Machine-learning estimates, not calculations

rock-salt MgO, complex of Cl in place of one O atom and a Li interstitial; ML-predicted HSE06 (remark: shallow levels aren't counted); +2/0 level below the conduction band minimum: 0.17 eV
SiGe, ordered as zinc blende (the real alloy is random), nearest-neighbor pair of a sodium atom at an interstitial site and a potassium atom occupying a silicon site; ML-estimated HSE06 (remark: shallow levels aren't counted); 0/-1 charge-state transition energy above the VBM: 0.58 eV
rutile TiO2 (P42/mnm), complex of substitutional S on the O sublattice and interstitial Ni; ML-HSE06 (remark: shallow levels aren't counted); +1/0 level, VBM-referenced: 2.74 eV
Al2O3 (C2/m), vacancy-mediated S diffusion, θ-phase, on O's site, paired with a vacancy of O, charge -2; ML-r2SCAN; migration energy: 4.62 eV
alpha-quartz GeO2 (P3121), interstitial H next to an extra, interstitial Li atom; ML-estimated HSE06 (remark: shallow levels aren't counted); energy of the +2/0 transition above the valence band top: 3.53 eV
diamond (C), nearest-neighbor pair of a hydrogen atom at an interstitial site and scandium on the carbon site; surrogate HSE06 (remark: shallow levels aren't counted); energy of the +1/0 transition above the valence band top: 0.72 eV
hafnon, HfSiO4, F_O substitution next to Zn on the Hf site; ML-HSE06 (remark: shallow levels aren't counted); E(0/-1) − E_VBM: 0.86 eV
hexagonal La2O3 (P-3m1), As on La's site next to Na on La's site; ML-HSE06; binding energy (positive if they attract) (As_La(-2) + Na_La(-2) → As_La–Na_La(-4)): -0.18 eV
α-quartz SiO2, first-neighbour pair formed by Nb on the Si sublattice and Zr occupying one Si site; estimated HSE06; pair binding energy at total charge +1: 0.13 eV
diamond cubic Si (Fd-3m), interstitial Na next to interstitial vanadium (V, which isn't a vacancy); ML-predicted DFT-HSE06 (remark: shallow levels aren't counted); (2+/+) CTL above the VBM: 0.57 eV
CuAu-type InGaAs2, single Y atom replacing In paired with Ag at a site normally held by Ga at nearest-neighbour distance, an ordered alloy; ML-estimated HSE06; pair binding energy for a Fermi level at mid-gap: 0.01 eV
beta-Si3N4 (P63/m), Mg_Si-Te_N complex; estimated HSE06; binding energy (positive if they attract) (Fermi level at mid-gap): 1.78 eV
germanium, Cr_Ge bound to a nearest-neighbour Ge vacancy in the +1 charge state; surrogate r2SCAN; rate-limiting migration barrier: 0.92 eV
bixbyite Sc2O3, nearest-neighbour pair of C at a site normally held by O and As substituting for Sc; surrogate HSE06; complex binding energy with E_F at mid-gap: 3.32 eV
InGaZnO4 (P2/m), 1NN complex of the Mg-on-Ga substitution with La on the Ga sublattice, an ordered alloy; estimated HSE06; binding energy (positive if they attract) (Fermi level at mid-gap): 0.08 eV
fcc Ag, substitutional Pd on the Ag sublattice diffusing with a Ag vacancy; estimated r2SCAN; migration barrier: 0.72 eV
ZnSe (F-43m), P migration by the interstitial mechanism, zinc-blende, charge -1; ML-predicted r2SCAN; kinetic barrier to long-range diffusion: 0.93 eV
wurtzite GaN, V_Ga-Cr_i pair; ML-HSE06; energy lowering upon pairing, v_Ga(-1) + Cr_i(+1) → v_Ga–Cr_i(0): 5.05 eV
monoclinic ZrO2, first-neighbour pair formed by La substituting for Zr and one Ba atom in place of a host Zr atom; estimated HSE06; binding energy with the Fermi level at mid-gap: -0.09 eV
SiC, Cr_Si bound to a nearest-neighbour Si vacancy [0], 4H; ML-predicted r2SCAN; migration energy: 5.28 eV
rhombohedral perovskite LaAlO3, B_La-Zr_Al pair; ML-estimated HSE06 (remark: shallow levels aren't counted); transition level above valence band (-2/-3): 5.09 eV
cubic Y2O3, Zr_Y substitution beside gallium on the yttrium site; ML-predicted HSE06; binding energy (positive if they attract) (between neutral defects): 0.48 eV
molybdenite (MoS2) (P63/mmc), Ta_Mo substitutional defect next to Nb substituting for Mo; ML-estimated HSE06; reaction energy gain for Nb_Mo(-1) + Ta_Mo(-1) + h⁺ → Nb_Mo–Ta_Mo(-1): -0.22 eV
m-HfO2, V_O vacancy paired with a N atom at an interstitial site; surrogate HSE06; binding energy associated with v_O(+2) + N_i(+3) → v_O–N_i(+5): -0.52 eV